Surrogate-model predictions

[ML-predicted r2SCAN+rVV10] P63/mmc NbSe2(0001) on Pm-3m MgPd(111): W_sep = 1.5 J/m2
[ML-predicted r2SCAN+rVV10] rhombohedral KSmS2 (0001)/tetragonal BaSe3 (101): W_sep = 0.49 J/m2
[ML-predicted r2SCAN+rVV10] SiO2 (101) (I-42d)/trigonal MgAl2C2 (0001): W_sep = 1.37 J/m2
[ML-predicted r2SCAN+rVV10] Pbca PdSe2(001) on P-3m1 CaCd2As2(10-11): W_sep = 0.53 J/m2
[ML-predicted r2SCAN+rVV10] I41md NbP(001) on Pm-3n Mo3Ga(100): W_sep = 4.92 J/m2
[ML-predicted r2SCAN+rVV10] cubic YPt3 (111)/cubic LaCd (111): W_sep = 3.5 J/m2
[ML-predicted r2SCAN+rVV10] tetragonal Sn (100)/cubic BaF2 (110) (remark: this method failed a lab check: work of separation): W_sep = 0.31 J/m2
[ML-predicted r2SCAN+rVV10] cubic YSe (100)/tetragonal TaO2 (110): W_sep = 1.52 J/m2
[ML-predicted r2SCAN+rVV10] orthorhombic FeAl6 (111)/L12 Ni3Si (100): W_sep = 4.81 J/m2
[ML-predicted r2SCAN+rVV10] orthorhombic KAs (001)/orthorhombic Ca3SiO (001): W_sep = 0.65 J/m2
[ML-predicted r2SCAN+rVV10] Ba (110)/B-terminated ZrB2 (0001) (aluminium diboride type) (remark: this method has passed no lab check, and failed one on pairs that react): W_sep = 3.19 J/m2
[ML-predicted r2SCAN+rVV10] Li(110) on Y2SiO5(−111) (X2 oxyorthosilicate structure) (remark: this method failed a lab check: a work of adhesion's change between two substrates): W_sep = 1.22 J/m2
[ML-predicted r2SCAN+rVV10] H-phase Ti2AlN (0001)/rhombohedral RbTmO2 (10-14) (remark: this method failed a lab check: work of separation): W_sep = 1.82 J/m2
[ML-predicted r2SCAN+rVV10] Fd-3m Fe3O4(110) on P-62m SrP(10-10) (remark: this method failed a lab check: work of separation): W_sep = 2.19 J/m2
[ML-predicted r2SCAN+rVV10] tetragonal NbPd3 (112)/hexagonal Cr2AlC (0001): W_sep = 5 J/m2
[ML-predicted r2SCAN+rVV10] monoclinic TaTe2 (20-1)/CuAu-I-type MnPt (110): W_sep = 1.37 J/m2
[ML-predicted r2SCAN+rVV10] orthorhombic CrB (010)/cubic MgRh2O4 (110) (remark: this method failed a lab check: work of separation): W_sep = 3.75 J/m2
[ML-predicted r2SCAN+rVV10] tetragonal PtS (001)/cubic BaSnO3 (110): W_sep = 0.97 J/m2
[ML-predicted r2SCAN+rVV10] trigonal SrMg2As2 (0001)/tetragonal Bi2O2Se (103): W_sep = 1.06 J/m2
[ML-predicted r2SCAN+rVV10] cubic NbO (110)/tetragonal CuInSe2 (110) (remark: this method failed a lab check: work of separation): W_sep = 2.16 J/m2
[ML-predicted r2SCAN+rVV10] cubic CsCl (100)/tetragonal Ga2AsP (001) [zincblende (100)]: W_sep = 0.44 J/m2
[ML-predicted r2SCAN+rVV10] hexagonal Ta3AlC2 (0001)/trigonal SrMg2Bi2 (0001) (remark: this method failed a lab check: work of separation): W_sep = 2.05 J/m2
[ML-predicted r2SCAN+rVV10] cubic NiMnSb (111)/CrB-type NiB (010): W_sep = 3.08 J/m2
[ML-predicted r2SCAN+rVV10] orthorhombic CuSbS2 (001)/β-BaCu4S3 (011): W_sep = 0.71 J/m2